Estimates, from a fitted model

compound | ML-estimated refractive index
Gd6Ti4GeO18: 2.27
NaPrSe2O8: 1.73
IrPb2O6: 2.58
Er9Ge4HS6O15: 2.15
NaS2NCl2O4 [P2_1/c, no. 14]: 1.63
Cs3Ga3As4: 2.95
Rb2PdCl4: 1.64
NaIO2 [C2/c]: 1.82
Ca2MgGe2O7 [P-421m]: 1.69
Ba0.4416Sr0.175Cd0.273Pb0.1104F2: 1.55
La2S2O: 2.44
BrAuC2N2: 1.91
Sr3Y2Os3Se3O21: 2.01
Ce8Ge8PbS6O23: 2.04
Hf0.59Y0.41O1.9: 2.02
COW: 3.04